These calculated values have been blurred a little, so none is exact.

Next is the ($\mathrm{O_{N}}$–$\mathrm{O_{N}}$) defect complex in wurtzite gallium(III) nitride (P6$_3$mc), where approximate DFT-HSE06 puts the pair binding energy (neutral defects, > 0 is attractive) at -0.52 eV.
Here the pair binding energy (neutral defects, > 0 is attractive) for the ($\mathrm{V_{Si}}$–$\mathrm{F_{i}}$) defect complex in zinc blende Si$_{0.5}$Ge$_{0.5}$ (F$\bar{4}$3m, ordered mixed crystal) (remark: v_Si–F_i(0) can rearrange into a lower defect; F_i can rearrange into a lower defect) is given by approximate DFT-HSE06 as about 1.9 eV.
With exchange and correlation described by approximate DFT-HSE06, the pair binding energy (neutral defects, > 0 is attractive) for the ($\mathrm{B_{Mg}}$–$\mathrm{N_{O}}$) defect complex in B1 magnesia is 5.19 eV.
Note on the ($\mathrm{Zn_{Si}}$–$\mathrm{Co_{i}}$) defect complex in diamond cubic elemental silicon (Fd$\bar{3}$m): pair binding energy (neutral defects, > 0 is attractive) with approximate DFT-HSE06 is 2.05 eV.
Approximate DFT-HSE06 pair binding energy (neutral defects, > 0 is attractive) for the ($\mathrm{Ga_{Zn}}$–$\mathrm{Li_{Zn}}$) defect complex in wurtzite zinc(II) oxide (remark: a level of Li_Zn(0) may be missing; Li_Zn probably holds its hole too weakly here): about 3.1 eV.
Property: pair binding energy (neutral defects, > 0 is attractive); system: the ($\mathrm{O_{N}}$–$\mathrm{O_{N}}$) defect complex in wurtzite gallium(III) nitride (P6$_3$mc); approximate DFT-HSE06 value: 0.0 eV.
The approximate DFT-HSE06 data give the pair binding energy (neutral defects, > 0 is attractive) for Ca on Ga's site next to Hf on Ga's site in beta-Ga2O3 (C2/m) as about 3.94 eV.
For the pair binding energy (neutral defects, > 0 is attractive) for the ($\mathrm{Ge_{Si}}$–$\mathrm{Ge_{Si}}$) defect complex in diamond cubic elemental silicon, the approximate DFT-HSE06 value is 0.41 eV.
For a system consisting of the ($\mathrm{Mg_{Ti}}$–$\mathrm{H_{i}}$) defect complex in anatase (titania), the approximate DFT-HSE06 pair binding energy (neutral defects, > 0 is attractive) is 2.70 eV.
The pair binding energy (neutral defects, > 0 is attractive) obtained with approximate DFT-HSE06 for the ($\mathrm{Ge_{Zr}}$–$\mathrm{La_{Zr}}$) defect complex in monoclinic zirconium oxide (P2$_1$/c) is about 0.82 eV.
[approximate DFT-HSE06] The pair binding energy (neutral defects, > 0 is attractive) for the ($\mathrm{Hf_{Zr}}$–$\mathrm{Y_{Zr}}$) defect complex in m-zirconium oxide is -0.3 eV.
For C on O's site next to Ge on Al's site in alpha-Al2O3 (R-3c), the approximate DFT-HSE06 pair binding energy (neutral defects, > 0 is attractive) is 3.9 eV.
At the approximate DFT-HSE06 level, the pair binding energy (neutral defects, > 0 is attractive) for the ($\mathrm{Mg_{Ti}}$–$\mathrm{H_{i}}$) defect complex in rutile titania (P4$_2$/mnm) (remark: sensitive to the host's soft mode) is 2.76 eV.
According to approximate DFT-HSE06, the pair binding energy (neutral defects, > 0 is attractive) for the ($\mathrm{C_{S}}$–$\mathrm{O_{S}}$) defect complex in 2H-molybdenum(IV) sulfide (remark: C_S–O_S(0) has its parts in two layers) equals 0.0 eV.
The approximate DFT-HSE06 value of the pair binding energy (neutral defects, > 0 is attractive) for Ga on In's site next to a vacancy of In in bixbyite In2O3 (Ia-3) is about 0.91 eV.
System: the ($\mathrm{N_{O}}$–$\mathrm{Sn_{In}}$) defect complex in InGaZnO$_4$ (indium gallium zinc oxide) (P2/m, ordered mixed crystal); functional: approximate DFT-HSE06; pair binding energy (neutral defects, > 0 is attractive): 1.07 eV.
With approximate DFT-HSE06, the pair binding energy (neutral defects, > 0 is attractive) for Ga on Si's site next to S on C's site in 4H-SiC (P63mc) is 3.33 eV.
For the pair binding energy (neutral defects, > 0 is attractive) for the ($\mathrm{Mg_{Zr}}$–$\mathrm{Ta_{Zr}}$) defect complex in monoclinic zirconium oxide (P2$_1$/c), the approximate DFT-HSE06 value is about 3.33 eV.
